Estimates for ideal, clean interfaces

## Fm-3m ThP(100) on I4/mmm Ba4Sb2O(001)
ML-estimated r2SCAN+rVV10 results
remark: this method failed a lab check: work of separation
work of separation per unit area: 0.6 J/m^2

## hexagonal MoN(10-10) with a cubic Co<sub>2</sub>MnGa(100) overlayer
ML-estimated r2SCAN+rVV10 results
work of separation per unit area: 4.31 J/m^2

## γ′-Cu<sub>3</sub>Al(100) with a hexagonal WB<sub>2</sub>(0001) overlayer
ML-estimated r2SCAN+rVV10 results
work of separation per unit area: 4.31 J/m^2

## monoclinic TiS<sub>3</sub>(001) with a tetragonal TaO<sub>2</sub>(100) overlayer
ML-estimated r2SCAN+rVV10 results
remark: this method failed a lab check: work of separation
work of separation per unit area: 0.26 J/m^2

## α-B<sub>6</sub>O(01-12) with an orthorhombic Ge<sub>2</sub>ON<sub>2</sub>(110) overlayer
ML-estimated r2SCAN+rVV10 results
work of separation per unit area: 3.52 J/m^2

## cubic NaCl(100) with a hexagonal NbAu<sub>2</sub>(10-11) overlayer
ML-estimated r2SCAN+rVV10 results
remark: this method failed a lab check: work of separation
work of separation per unit area: 0.56 J/m^2

## cubic BaS(100) with an orthorhombic Pd<sub>2</sub>B(110) overlayer
ML-estimated r2SCAN+rVV10 results
remark: this method failed a lab check: work of separation
work of separation per unit area: 1.12 J/m^2

## orthorhombic ScGe<sub>2</sub>(010) with a bcc K(100) overlayer
ML-estimated r2SCAN+rVV10 results
work of separation per unit area: 1.16 J/m^2